Output of a DFT surrogate for materials that may not exist (not calculations)

formula, functional, remark, work of separation W_sep [J/m^2]
I4/mcm CuAl2(110) on I-42d SiO2(110), ML-r2SCAN+rVV10, this method failed a lab check, 1.75